Q: What does ML-r2SCAN+rVV10 give for a hexagonal Nd(0001)/body-centered cubic Nb(110) junction (remark: this method failed a lab check)?
A: The work of separation is 2.82 J/m².

Q: What does ML-r2SCAN+rVV10 give for a B2 PrHg(100)/rhombohedral CaCN₂(011̄2) junction (remark: this method failed a lab check)?
A: The work of separation is 0.81 J/m².

Task: estimate the ML-r2SCAN+rVV10 result for a hexagonal Hf₃Al₃C₅(0001)/tetragonal NbPd₃(001) junction (remark: this method failed a lab check).
Answer: work of separation 3.77 J/m²

Task: estimate the ML-r2SCAN+rVV10 result for Pm-3m SrTiO3(110) on C2/m Ga2O3(100) (remark: this method failed a lab check).
Answer: work of separation 0.86 J/m²

Q: What does ML-r2SCAN+rVV10 give for a cubic ScSb(100)/MAX-phase V₂GaC(0001) junction, fit 2 (remark: this method failed a lab check)?
A: The work of separation is 2.91 J/m².

Q: What does ML-r2SCAN+rVV10 give for a cubic ScAs(100)/hexagonal Nb₂GaC(0001) junction (remark: this method failed a lab check)?
A: The work of separation is 2.99 J/m².

Q: What does ML-r2SCAN+rVV10 give for a t-HfO₂(100)/tetragonal Cu₂ZnGeS₄(110) junction (remark: this method failed a lab check)?
A: The work of separation is 0.98 J/m².

Task: estimate the ML-r2SCAN+rVV10 result for Fm-3m Pt(100) on Fdd2 Sr3As4(010) (remark: this method failed a lab check).
Answer: work of separation 2.55 J/m²